Within ML-r2SCAN+rVV10 with HSE06 band edges, the RuB2(110)/Ba3P2O8(01-15) contact (remark: this method failed a lab check) is found to have a φBn of 3.05 eV.
AgNi3Si2 in P3m1 was studied in ML-DFT-r2SCAN, where its E_f equals -0.33 eV atom⁻¹.
CaSO4 in I-4 was studied in ML-DFT-r2SCAN, where its hole effective mass mp* equals 10.2 m0.
Zr4AsP2 in Cmcm was studied in ML-DFT-r2SCAN, where its K0 equals 139 GPa.
V5GaSb2(111) in I4/mcm was studied in ML-RPBE, where its RPBE-calculated carbon adsorption energy ΔE_C* equals 0.99 eV.
PdGa4O8(131) in C2/m was studied in ML-DFT-r2SCAN, where its surface energy σ equals 1.20 J/m^2.
Within ML-HSE06 + SOC, the CdSe/GaSb0.75P0.25 heterojunction on Zn0.125Cd0.875Se(001) (remark: this method failed a lab check) is found to have an Ev(CdSe) - Ev(GaP0.25Sb0.75) of -1.30 eV.
amorphous 29.7La2O3·26.6Ga2O3·43.8SrO was studied in ML-DFT-r2SCAN (remark: a learned potential made the glass), where its estimated electronic gap counting tail states equals 3.62 eV.
Ca5Mn6Ni3O20 in R-3m was studied in ML-r2SCAN+U and HSE06, where its electronic contribution to the dielectric constant equals 5.04.
BaZn4Cr4N6 in P3m1 was studied in ML-r2SCANh, where its estimated bandgap energy equals 0.00 eV.
Within ML-DFT-PBEsol, Ti4Te5(100) in I4/m is found to have a surface energy σ of 0.47 J/m^2.
Within ML-DFT-r2SCAN, a TaPb/amorphous Al2O3 stack (remark: a learned potential made the glass; this method failed a lab check) is found to have an effective work function (EWF) of 4.32 eV.